Within ML-r2SCAN+rVV10, a dilute Ba solute in Sc (R-3m) is found to have a dissolution energy from the elemental solute of 1.97 eV.